A fitted model's guesses (not first-principles results)

GeMgO6Sr3 (11-20) surface (R-3c), from the bulk band edges
functional: ML-hybrid DFT (HSE06)
IP: 4.46 eV

Mg2O24S6SnZr (R3)
functional: ML-DFT (r2SCAN)
E_f: -1.91 eV per atom

a-Nb20.1Te9.9O70
functional: ML-r2SCAN with HSE06's shift
remark: a learned potential made the glass; this method failed a lab check
predicted optical band gap (Tauc): 3.79 eV

CuAu(101) in contact with N-terminated Ti3AlN(001)
functional: ML-r2SCAN+rVV10
remark: this method failed a lab check
work of interfacial separation per unit area: 2.64 J/m2

cesium potassium tantalum oxide (Cs2KTaO4) (R-3)
functional: ML-PBE0
static dielectric constant κ: 7.6

KTaO3/LaAl0.5Y0.5O3 heterostructure on SrTi0.25Ge0.75O3(001)
functional: an ML model of a dielectric-dependent hybrid + spin-orbit coupling
remark: this method failed a lab check
barrier height for holes going from KTaO3 to LaAl0.5Y0.5O3: -0.14 eV

ThCuZn (F-43m)
functional: ML-hybrid DFT (HSE06)
predicted energy band gap: 0.00 eV

cobalt nitride (CoN) (P4_2/mmc)
functional: ML-DFT (r2SCAN)
shear modulus μ: 41.2 GPa